Estimates for ideal, clean interfaces

| formula | theory | remark | result |
|---|---|---|---|
| tetragonal NbPd$_3$(001) on top of WC-type ZrTe(11$\bar{2}$0) | ML-predicted r2SCAN+rVV10 | - | separation work 2.61 J/m^2 |
| P42/mmc PtS(101) on F-43m BAs(110) | ML-predicted r2SCAN+rVV10 | - | separation work 1.58 J/m^2 |
| monoclinic Bi$_2$In$_4$S$_9$(100) on top of orthorhombic LiC(011) | ML-predicted r2SCAN+rVV10 | - | separation work 0.31 J/m^2 |
| hexagonal TaB$_2$(10$\bar{1}$2) on top of cubic ScPtSb(100) | ML-predicted r2SCAN+rVV10 | this method failed a lab check: work of separation | separation work 3.01 J/m^2 |
| monoclinic CuAl(001) on top of hexagonal Co(10$\bar{1}$0) | ML-predicted r2SCAN+rVV10 | - | separation work 3.42 J/m^2 |
| tetragonal BaNb$_7$O$_9$(001) on top of 1:2 ordered perovskite Ba$_3$MgNb$_2$O$_9$(01$\bar{1}$1) | ML-predicted r2SCAN+rVV10 | this method failed a lab check: work of separation | separation work 2.75 J/m^2 |
| Heusler Co$_2$MnGe(111) on top of A15 Cr$_3$Si(111) | ML-predicted r2SCAN+rVV10 | - | separation work 5.41 J/m^2 |
| Pnma PdSi(011) on I4/mmm Gd2BiO2(001) | ML-predicted r2SCAN+rVV10 | - | separation work 2.41 J/m^2 |
| tetragonal Sr$_3$Ti$_2$O$_7$(001) on top of zinc-blende AlSb(100) | ML-predicted r2SCAN+rVV10 | - | separation work 1.11 J/m^2 |
| rhombohedral Ge$_4$As$_2$Te$_7$(0001) on top of tetragonal BiOF(001) | ML-predicted r2SCAN+rVV10 | - | separation work 0.31 J/m^2 |
| tetragonal MnAl(001) on top of rhombohedral AgScO$_2$(01$\bar{1}$2) | ML-predicted r2SCAN+rVV10 | this method failed a lab check: work of separation | separation work 2 J/m^2 |
| Pm-3m MgAg(110) on Fm-3m LaBi(100) | ML-predicted r2SCAN+rVV10 | - | separation work 1.21 J/m^2 |
| fcc Ag(100) on top of bcc Ta(100) | ML-predicted r2SCAN+rVV10 | - | separation work 2.91 J/m^2 |
| rhombohedral Y$_2$C(10$\bar{1}$4) on top of chalcopyrite CaGeN$_2$(110) | ML-predicted r2SCAN+rVV10 | this method failed a lab check: work of separation | separation work 2.6 J/m^2 |
| Pu2C3-type Y$_2$C$_3$(110) on top of cubic ScPd$_3$(110) | ML-predicted r2SCAN+rVV10 | - | separation work 3.36 J/m^2 |
| Ir(001)/C-terminated WC(0001) | ML-predicted r2SCAN+rVV10 | this method has passed no lab check, and failed one on pairs that react | ideal work of separation (W$_{sep}$) 6.07 J/m^2 |
| rhombohedral PdCoO$_2$(0001) on top of orthorhombic ScGe(010) | ML-predicted r2SCAN+rVV10 | - | separation work 4.59 J/m^2 |
| Im-3m W(110) on R-3m HgIn(01-12) | ML-predicted r2SCAN+rVV10 | - | separation work 2.66 J/m^2 |
| R32 Ni3S2(01-12) on Pnma Ir2Si(100) | ML-predicted r2SCAN+rVV10 | - | separation work 3.36 J/m^2 |
| tetragonal Nb$_4$N$_5$(100) on top of hexagonal CdS(10$\bar{1}$0) | ML-predicted r2SCAN+rVV10 | this method failed a lab check: work of separation | separation work 1.4 J/m^2 |
| hexagonal Ta$_2$AlC(0001) on top of cubic ZrO$_2$(111) | ML-predicted r2SCAN+rVV10 | this method failed a lab check: work of separation | separation work 2.18 J/m^2 |
| C15 YPt$_2$(111) on top of MAX-phase Ti$_2$GaN(10$\bar{1}$1) | ML-predicted r2SCAN+rVV10 | - | separation work 3.28 J/m^2 |
| P-6m2 MoP(0001) on Fd-3m MgCu2(110) | ML-predicted r2SCAN+rVV10 | - | separation work 3.68 J/m^2 |
| cubic MgAg(100) on top of orthorhombic BaCl$_2$(001) | ML-predicted r2SCAN+rVV10 | this method failed a lab check: work of separation | separation work 0.43 J/m^2 |
| Pm-3m HfRu(100) on P-6m2 LiPd(0001) | ML-predicted r2SCAN+rVV10 | - | separation work 4.55 J/m^2 |
| cubic Pd$_3$Sn(111) on top of cubic V$_3$Ge(100) | ML-predicted r2SCAN+rVV10 | - | separation work 3.27 J/m^2 |
| cubic TaC(100) on top of orthorhombic TiSi(210) | ML-predicted r2SCAN+rVV10 | - | separation work 1.84 J/m^2 |
| cubic SrS(100) on top of half-Heusler YPtSb(100) | ML-predicted r2SCAN+rVV10 | - | separation work 0.73 J/m^2 |
| cubic Co$_2$MnSi(110) on top of cubic PtP$_2$(110) | ML-predicted r2SCAN+rVV10 | this method failed a lab check: work of separation | separation work 3.14 J/m^2 |
| WC-type MoP(10$\bar{1}$1) on top of trigonal SrMg$_2$N$_2$(0001) | ML-predicted r2SCAN+rVV10 | this method failed a lab check: work of separation | separation work 1.99 J/m^2 |
| hexagonal Ho(10$\bar{1}$1) on top of orthorhombic Cu$_3$Sn(021) | ML-predicted r2SCAN+rVV10 | - | separation work 2.73 J/m^2 |
| tetragonal MnAl(001) on top of tetragonal Fe$_2$B(001) | ML-predicted r2SCAN+rVV10 | - | separation work 4.59 J/m^2 |